# Approximate values from a learned model (not calculations)

an ML model of a dielectric-dependent hybrid with spin–orbit coupling gives the Ba₀.₅Ca₀.₅Zr₀.₇₅Sn₀.₂₅O₃–PbTi₀.₅Hf₀.₅O₃ heterointerface on LSAT(001) (remark: this method failed a lab check) a valence band lineup (Ba₀.₅Ca₀.₅Zr₀.₇₅Sn₀.₂₅O₃ measured from PbHf₀.₅Ti₀.₅O₃) of -1.52 eV.
an ML model of a dielectric-dependent hybrid with spin–orbit coupling predicts that the KNb₀.₂₅Ta₀.₇₅O₃–PbTiO₃ heterointerface on CaTiO₃(001) (remark: this method failed a lab check) has a valence band lineup (KTa₀.₇₅Nb₀.₂₅O₃ measured from PbTiO₃) of -1.50 eV.
an ML model of a dielectric-dependent hybrid with spin–orbit coupling predicts that SrZr0.25Ti0.75O3/SrSnO3 on KNbO3(001) (remark: this method failed a lab check) has a valence band lineup (SrZr₀.₂₅Ti₀.₇₅O₃ measured from SrSnO₃) of 0.78 eV.
an ML model of a dielectric-dependent hybrid with spin–orbit coupling gives the Ag₀.₅Na₀.₅NbO₃–LaIn₀.₅Ga₀.₅O₃ heterointerface on Ba₀.₅Pb₀.₅Zr₀.₅Ge₀.₅O₃(001) (remark: this method failed a lab check) a valence band lineup (Na₀.₅Ag₀.₅NbO₃ measured from LaGa₀.₅In₀.₅O₃) of 0.68 eV.
an ML model of a dielectric-dependent hybrid with spin–orbit coupling gives NaTaO3/PbTi0.5Ge0.5O3 on K0.5Na0.5Nb0.5Sb0.5O3(001) (remark: this method failed a lab check) a valence band lineup (NaTaO₃ measured from PbTi₀.₅Ge₀.₅O₃) of -1.21 eV.
an ML model of a dielectric-dependent hybrid with spin–orbit coupling gives YLuO3/BiScO3 on BaSnO3(001) (remark: this method failed a lab check) a valence band lineup (YLuO₃ measured from BiScO₃) of -0.32 eV.
an ML model of a dielectric-dependent hybrid with spin–orbit coupling predicts that the LaLu₀.₅Al₀.₅O₃–KNb₀.₂₅Ta₀.₇₅O₃ heterointerface on LaGaO₃(001) (remark: this method failed a lab check) has a valence band lineup (LaAl₀.₅Lu₀.₅O₃ measured from KTa₀.₇₅Nb₀.₂₅O₃) of 0.38 eV.
an ML model of a dielectric-dependent hybrid with spin–orbit coupling gives the β-Ga₀.₅Al₁.₅O₃–β-In₀.₂₅Al₀.₇₅GaO₃ heterointerface on β-Al₁.₂₅Ga₀.₇₅O₃(2̄01) (remark: this method failed a lab check) a valence band lineup (β-Al₁.₅Ga₀.₅O₃ measured from β-Al₀.₇₅In₀.₂₅GaO₃) of -0.52 eV.
an ML model of a dielectric-dependent hybrid with spin–orbit coupling gives the β-Al₁.₂₅In₀.₅Ga₀.₂₅O₃–β-Al₀.₅In₀.₂₅Ga₁.₂₅O₃ heterointerface on β-Ga₂O₃(010) (remark: this method failed a lab check) a valence band lineup (β-Al₁.₂₅In₀.₅Ga₀.₂₅O₃ measured from β-Al₀.₅In₀.₂₅Ga₁.₂₅O₃) of -0.24 eV.
an ML model of a dielectric-dependent hybrid with spin–orbit coupling gives β-Al1.25Ga0.75O3/β-Al1.5In0.5O3 on β-AlGaO3(010) (remark: this method failed a lab check) a valence band lineup (β-Al₁.₂₅Ga₀.₇₅O₃ measured from β-Al₁.₅In₀.₅O₃) of 0.15 eV.
an ML model of a dielectric-dependent hybrid with spin–orbit coupling gives the NaTaO₃–SrTi₀.₇₅Hf₀.₂₅O₃ heterointerface on NdScO₃(001) (remark: this method failed a lab check) a valence band lineup (NaTaO₃ measured from SrHf₀.₂₅Ti₀.₇₅O₃) of -0.15 eV.
an ML model of a dielectric-dependent hybrid with spin–orbit coupling predicts that the Na₀.₅K₀.₅TaO₃–BiScO₃ heterointerface on SrTiO₃(001) (remark: this method failed a lab check) has a valence band lineup (K₀.₅Na₀.₅TaO₃ measured from BiScO₃) of -1.14 eV.
an ML model of a dielectric-dependent hybrid with spin–orbit coupling gives the KNb₀.₇₅Ta₀.₂₅O₃–Ca₀.₅Pb₀.₅Zr₀.₅Sn₀.₅O₃ heterointerface on K₀.₅Na₀.₅Ta₀.₂₅Nb₀.₇₅O₃(001) (remark: this method failed a lab check) a valence band lineup (KTa₀.₂₅Nb₀.₇₅O₃ measured from Ca₀.₅Pb₀.₅Zr₀.₅Sn₀.₅O₃) of -0.95 eV.
an ML model of a dielectric-dependent hybrid with spin–orbit coupling predicts that the PbZrO₃–LaSc₀.₇₅Al₀.₂₅O₃ heterointerface on KNbO₃(001) (remark: this method failed a lab check) has a valence band lineup (PbZrO₃ measured from LaAl₀.₂₅Sc₀.₇₅O₃) of 0.77 eV.
an ML model of a dielectric-dependent hybrid with spin–orbit coupling gives BaZr0.5Ti0.5O3/K0.5Na0.5Ta0.75Nb0.25O3 on KNbO3(001) (remark: this method failed a lab check) a valence band lineup (BaZr₀.₅Ti₀.₅O₃ measured from K₀.₅Na₀.₅Ta₀.₇₅Nb₀.₂₅O₃) of -0.01 eV.
an ML model of a dielectric-dependent hybrid with spin–orbit coupling predicts that the Pb₀.₅Sr₀.₅HfO₃–LaAlO₃ heterointerface on SrZr₀.₅Hf₀.₅O₃(001) (remark: this method failed a lab check) has a valence band lineup (Sr₀.₅Pb₀.₅HfO₃ measured from LaAlO₃) of 0.57 eV.
an ML model of a dielectric-dependent hybrid with spin–orbit coupling gives the KNbO₃–AgSb₀.₅Ta₀.₅S₃ heterointerface on SrTiO₃(001) (remark: this method failed a lab check) a valence band lineup (KNbO₃ measured from AgTa₀.₅Sb₀.₅S₃) of -0.38 eV.
an ML model of a dielectric-dependent hybrid with spin–orbit coupling gives β-Ga2O3/β-AlGaO3 on β-AlIn0.5Ga0.5O3(−201) (remark: this method failed a lab check) a valence band lineup (β-Ga₂O₃ measured from β-AlGaO₃) of 0.16 eV.
an ML model of a dielectric-dependent hybrid with spin–orbit coupling gives β-Al0.75In0.5Ga0.75O3/β-In0.5Ga1.5O3 on β-Ga2O3(010) (remark: this method failed a lab check) a valence band lineup (β-Al₀.₇₅In₀.₅Ga₀.₇₅O₃ measured from β-In₀.₅Ga₁.₅O₃) of 0.01 eV.
an ML model of a dielectric-dependent hybrid with spin–orbit coupling predicts that the β-Ga₁.₇₅In₀.₂₅O₃–β-Ga₀.₇₅Al₁.₂₅O₃ heterointerface on β-Al₀.₇₅Ga₁.₂₅O₃(2̄01) (remark: this method failed a lab check) has a valence band lineup (β-In₀.₂₅Ga₁.₇₅O₃ measured from β-Al₁.₂₅Ga₀.₇₅O₃) of 0.50 eV.
an ML model of a dielectric-dependent hybrid with spin–orbit coupling predicts that β-Al0.5In0.5GaO3/β-Al1.5In0.5O3 on β-AlIn0.5Ga0.5O3(−201) (remark: this method failed a lab check) has a valence band lineup (β-Al₀.₅In₀.₅GaO₃ measured from β-Al₁.₅In₀.₅O₃) of 0.49 eV.
an ML model of a dielectric-dependent hybrid with spin–orbit coupling gives La0.5Y0.5Al0.5Ga0.5O3/NaSbO3 on LSAT(001) (remark: this method failed a lab check) a valence band lineup (La₀.₅Y₀.₅Al₀.₅Ga₀.₅O₃ measured from NaSbO₃) of 0.64 eV.
an ML model of a dielectric-dependent hybrid with spin–orbit coupling gives the LaGa₀.₇₅Al₀.₂₅O₃–BiAlO₃ heterointerface on YAlO₃(001) (remark: this method failed a lab check) a valence band lineup (LaAl₀.₂₅Ga₀.₇₅O₃ measured from BiAlO₃) of -0.85 eV.
an ML model of a dielectric-dependent hybrid with spin–orbit coupling gives Ba0.5Sr0.5Zr0.25Sn0.75O3/CaZrO3 on SrTiO3(001) (remark: this method failed a lab check) a valence band lineup (Ba₀.₅Sr₀.₅Zr₀.₂₅Sn₀.₇₅O₃ measured from CaZrO₃) of -0.27 eV.